CoScZrO5 (cobalt scandium zirconium oxide) in Cmmm by ML-r2SCAN+U shifted to the HSE06 gap → refractive index for 589 nm light polarised parallel to the c-axis 2.3
CrAsS4 in P2/m by ML-r2SCAN+rVV10 → resistivity–mean free path product along the worst axis 234 ×10⁻¹⁶ Ω m²
In(101) bonded to fluorite-type BaF2(111) by ML-r2SCAN+rVV10 (remark: this method failed a lab check) → work of adhesion (lesser of the work of separation and twice the metal surface energy) 0.34 J m-2
intermetallic Zn3Pt4 in I4/mmm by ML-r2SCAN meta-GGA → bulk modulus (K) 201 GPa
C38H24Co2N6O10 in P-1 by ML-r2SCAN+rVV10 shifted to the HSE06 gap → maximum theoretical PV efficiency for a 0.5-micrometer-thick absorber (direct absorption only) 2 %
Cd4Te2OS in I-42m by ML-r2SCAN+rVV10 → C13 50 GPa
Y4Cu7Si6 (yttrium copper silicide) in Im-3m by ML-r2SCAN meta-GGA → imaginary dielectric function ε_2 (interband only) at 1 eV 25
Ag5Sn in C2/m by ML-r2SCAN meta-GGA → quasi-static Q_LSPR (−ε_1/ε_2) at 633 nm 1.2
Li2MgSnSe4 (lithium magnesium tin selenide) in Ima2 by ML-r2SCAN+rVV10 and r2SCAN → maximum shear piezoelectric coefficient d 12 pC/N
Rh3NiSi4 (rhodium nickel silicide) in P3 by ML-GGA-PBEsol → atomic volume 13 Å^3/atom
CsNaPtF6 (cesium sodium platinum fluoride) in P312 by ML-HSE06 hybrid DFT → predicted spin-orbit-corrected direct band-gap energy 4.9 eV
CuNiNb4O12 (copper nickel niobium oxide) in I-4 by ML-r2SCAN+U and HSE06 → maximum longitudinal piezoelectric stress coefficient 0.8 C/m2